Estimates for ideal, clean interfaces

Formula	Functional	Remark	Ideal work of separation [J m-2]
gallium antimonide (110) on top of chromia (0001)	surrogate r2SCAN+rVV10	-	0.69
Fm-3m TiN(100) on Pm-3n Nb3Te(110)	surrogate r2SCAN+rVV10	-	2.93
rhenium (0001) on top of potassium selenide (111)	surrogate r2SCAN+rVV10	this method failed a lab check: work of separation	0.58
PaIr3 (100) on top of terbium arsenide (100)	surrogate r2SCAN+rVV10	-	3.56
Fd-3m LiGa(111) on C2/m NbSb2(20-1)	surrogate r2SCAN+rVV10	-	1.05
YZn (100) on top of Mo3Ge (110)	surrogate r2SCAN+rVV10	-	4.11
LaRh2 (111) on top of gadolinium orthogallate (110)	surrogate r2SCAN+rVV10	this method failed a lab check: work of separation	2.54
R-3m Pt3Te4(0001) on Fm-3m Cu(100)	surrogate r2SCAN+rVV10	-	1.52
P63/mmc MoTe2(0001) on Pmc21 AlGaN2(010) [wurtzite (10-10)]	surrogate r2SCAN+rVV10	-	0.5
P-6m2 ZrTe(10-10) on Pm-3m YPd3(100)	surrogate r2SCAN+rVV10	-	1.76
BST50 (100) [perovskite (110)] on top of germanium (110)	surrogate r2SCAN+rVV10	-	1.27
iridium oxide (101) on top of iron platinum (101)	surrogate r2SCAN+rVV10	-	3.2